These notes report only estimates from a machine-learned model of what the named methods would give, not calculations or measurements. Some random noise has been added.

The surrogate HSE06 result for the pair dissociation energy (energy needed to split the neutral pair into isolated neutral defects) of a defect pair in ZnS with the S monovacancy next to substitutional vanadium on the Zn site is 1.4 eV.
At the surrogate HSE06 level, the pair binding strength (energy by which the neutral pair lies below its separate neutral constituents) for a pair of adjacent defects in rhombohedral LaAlO3 comprising a vacancy on the Al sublattice and C occupying one La site is 6.3 eV.
The surrogate HSE06 result for the pair binding energy (energy of the isolated neutral defects minus that of the neutral pair) of a single O interstitial next to the Ta_i defect in SrTiO3 is 4.39 eV.
Density functional theory with surrogate HSE06 puts the binding energy (energy released when two neutral defects form a neutral pair) for Be on the Ga sublattice as a nearest neighbour of one Fe atom in an interstitial position in InGaZnO4 (P2/m) at 4.1 eV.
Checked the surrogate HSE06 binding energy for substitutional Br on the P site paired with Si at a site normally held by P at nearest-neighbour distance in GaP (F-43m) (remark: all defects neutral) and got about 2.2 eV.
